Estimated by a model fitted to DFT

estimated HSE06 run on Si2N2O [Cmc21], H at an interstitial site next to Si-site Sn (H_i–Sn_Si) finished: binding energy (positive if they attract) (between neutral defects) = 0.92 eV
ML-HSE06 run on wurtzite AlN [P63mc], Mg on Al's site next to interstitial N finished: binding energy (positive if they attract) (Fermi level at the valence band's top) = 1.68 eV
surrogate HSE06 run on zinc-blende GaP [F-43m], S on P's site next to interstitial Be finished: binding energy (positive if they attract) (Fermi level at mid-gap) = 0.05 eV
ML-estimated HSE06 run on zinc-blende InP [F-43m], C on P's site next to La on In's site finished: binding energy (positive if they attract) (between neutral defects) = 0.28 eV
surrogate r2SCAN run on bixbyite Sc2O3 [Ia-3], interstitial As (As_i) diffusion, q=-1 finished: migration barrier = 1.41 eV
estimated HSE06 run on HfO2 [Pca21], Sn on Hf's site next to interstitial F finished: binding energy (positive if they attract) (Fermi level at the conduction band's bottom) = 0.3 eV
ML-predicted HSE06 run on zinc blende SiGe [F-43m], Ge-site S next to Ge-site Mg (S_Ge–Mg_Ge), an ordered alloy (remark: shallow levels aren't counted) finished: transition level above valence band (0/-1) = 1.07 eV
ML-HSE06 run on wurtzite ZnO [P63mc], Zn-site Sb next to Zn-site Ga (Sb_Zn–Ga_Zn) finished: binding energy (positive if they attract) (Ga_Zn(+1) + Sb_Zn(+1) → Ga_Zn–Sb_Zn(+2)) = -0.4 eV
ML-HSE06 run on HfZrO4 [Pc], N at an interstitial site next to O-site C (N_i–C_O), an ordered alloy finished: binding energy (positive if they attract) (C_O(+4) + N_i(+1) → C_O–N_i(+5)) = 2.66 eV
ML-estimated HSE06 run on Y2O3 [Ia-3], Bi migration by the interstitial mechanism, bixbyite, charge +1 finished: migration barrier = 1.27 eV
ML-estimated HSE06 run on β-Si3N4, N-site C next to Si-site As (C_N–As_Si) finished: binding energy (positive if they attract) (between neutral defects) = 3.68 eV
ML-estimated HSE06 run on zinc blende BN, vacant N site next to B-site Ga (Va_N–Ga_B) (remark: shallow levels aren't counted) finished: transition level above valence band (+3/+2) = 0.03 eV